Formula  Space group  Functional  Volume [Å³ per atom]
Ca2Ni3Ga  R-3m  ML-r²SCAN  16.0
Mg8Mn  I4/mmm  ML-r²SCAN  21.9
AgY$_{3}$Te$_{5}$ (silver yttrium telluride)  P3m1, trigonal  ML-r²SCAN+rVV10  33.1
C$_{10}$H$_{8}$N$_{14}$O$_{10}$  P$\bar{1}$, triclinic  ML-r²SCAN+rVV10  9.78
Sr9Pd6H2  I4/mmm  ML-r²SCAN  27.3
BAl4Sb4As  R3m  ML-r²SCAN+rVV10  25.4
ZrCrCaO4  Imma  ML-r²SCAN+U  13.2
YPd5Te2  I4/mmm  ML-r²SCAN  21.0